Surrogate-model predictions (not simulated directly)

Crystal	Space group	Method	E_surf [J/m²]
(021) HgTeS3 surface	Cc	ML-r²SCAN+rVV10	0.37
(112) Ga3FeSc4 surface	P4/mmm	ML-PBEsol	1.50